# Estimates from a network trained on simulations (not first-principles results)

When the (110) surface of CaLaGa3OS6 (Cmm2) is calculated with ML-r²SCAN, the E<sub>surf</sub> is 0.65 J/m².
We ran ML-HSE06 on La2O2S (P-3m1) and found that its optical permittivity ε<sub>opt</sub> is 4.56.
When single-layer PtTe<sub>2</sub> on a CuZn(110) electrode is calculated with ML-r2SCAN+rVV10, the unrelaxed work of adhesion is 0.96 J/m².
We ran ML-r2SCAN+rVV10 on TlDyTe2 (P-4m2) (remark: without LO-TO splitting) and found that its maximum zone-center phonon frequency (no LO-TO splitting) is 134 cm-1.
We ran ML-r²SCAN on the (110) surface of Mg2Ni (I4/mcm) and found that its E<sub>surf</sub> is 1.18 J/m².
We ran ML-r2SCAN+rVV10 on glassy In<sub>0.65</sub>Sn<sub>0.35</sub>O<sub>1.675</sub> (remark: a learned potential made the glass) and found that its mass density (ρ) is 6.79 g/cm^3.
When BL In<sub>2</sub>S<sub>5</sub> is calculated with ML-r2SCAN+rVV10 (remark: this method failed a lab check), the work of separation is 0.380 J/m².
We ran ML-r2SCAN+rVV10 with HSE06 band edges on I4mm Pb2ZrTiO6(100) [perovskite (110)] on Pnnm InS(101) and found that its VBO (Pb<sub>2</sub>ZrTiO<sub>6</sub> − InS) is -1.36 eV.
When a film of Ca<sub>4</sub>As<sub>2</sub>O(001) on AlInP<sub>2</sub>(112) [zincblende (110)] is calculated with ML-r2SCAN+rVV10 with HSE06 band edges, the VBO (Ca<sub>4</sub>As<sub>2</sub>O − AlInP<sub>2</sub>) is 0.44 eV.
We ran ML-r²SCAN on Al and In on each other's sites in In3AlP4 (I-42m) (charge: 0) and found that its formation energy of a pair of neighbouring anti-site defects is -0.02 eV.
We ran ML-HSE06+D3 on chalcopyrite silver aluminum telluride (remark: without LO-TO splitting) and found that its maximum zone-center phonon frequency (no LO-TO splitting) is 326 cm-1.
We ran ML-r2SCAN+U on a learned potential's paths on O migration by the vacancy mechanism in NbAgMo2O10 (P4/mmm) (path: the easiest) and found that its migration energy ΔE<sub>m</sub> is 0.76 eV.
When a Fe<sub>3</sub>N/ZnS(110) Schottky contact is calculated with ML-r²SCAN, the areal energy density of the interface is 2.05 J/m².
When glassy SiO<sub>2</sub>-Al<sub>2</sub>O<sub>3</sub>-La<sub>2</sub>O<sub>3</sub> (molar ratio 61.1:27.8:11.1) is calculated with ML-r²SCAN (remark: a learned potential made the glass), the formation energy E<sub>f</sub> is -3.14 eV per atom.
When the NdSe(100)/TiSi(210) interface is calculated with ML-r2SCAN+rVV10 (remark: this method failed a lab check), the work of separation is 1.41 J/m².
When AgAu<sub>6</sub>In(001) (Amm2, no. 38) is calculated with ML-r²SCAN, the WF is 4.78 eV.